A fitted model's guesses for known or invented materials (not simulated directly):

With ML-r²SCAN+U, we obtain for the γ-Ca₂GeO₄ (100) surface an ionisation energy of 4.7 eV. Calculations on the triclinic GaVO₄ (01-1) surface (P-1) with ML-r²SCAN+U+rVV10 yield an ionisation energy of 7.7 eV. Calculations on the (111) surface of Na2MgCl4 (Pbam) with ML-r²SCAN yield an ionisation energy of 7.2 eV. Calculations on the cubic Ca₄Sc₂C₃S₄O₉ (100) surface (Fd-3m) with ML-r²SCAN yield an ionisation energy of 5.2 eV. With ML-r²SCAN+U+rVV10, we obtain for the (1-11) surface of triclinic ZrVO₄(OH) (P-1) an ionisation energy of 7.6 eV. Calculations on the monoclinic ordered Cs₂Ba₀.₅Ca₀.₅I₂Cl₂ (30-1) surface (C2) with ML-r²SCAN yield an ionisation energy of 5.7 eV. With ML-r²SCAN+rVV10, we obtain for the tetragonal MgZn₂CrN₄ (112) surface (I-42m) an ionisation energy of 5.1 eV. Calculations on the cubic Ni₃V₂O₈ (100) surface (P4₃32) with ML-r²SCAN yield an ionisation energy of 6.8 eV.